Estimates, from a fitted model

Columns: ML-estimated electronic permittivity; ML-estimated θ_D [kelvins]
KAlSe₂: 4.1, 191
Ag₀.₇K₀.₃Cl: 3.2, 160
Bi₆O₂₀V₄Zn (P1̄): 5.4, 294
Pb₁.₈₃Mg₀.₁₃Nb₁.₈₇O₆.₃₉: 5.8, 306
Fe₀.₁₇Hf₀.₇Zr₀.₃O₂: 4.5, 454
Ho₂O₂.₂S₀.₈: 4.5, 394
MnBi₀.₃Sb₁.₇Te₄: 30, 165
SnAs₂S₆: 7.0, 209
Al₇Sb₃BAs₅: 10, 347
Ge0.9Sn0.1V4S8: 12, 376
Cd0.77Zn0.23O (Fm-3m): 5.2, 365
In₂CrSe₄: 9, 188
CaSb₀.₀₅N₁.₉₅: 7.0, 418
BiSnBTe4: 19, 149
ReS₂O₆: 3.6, 243
LiNbSiS5: 6.7, 304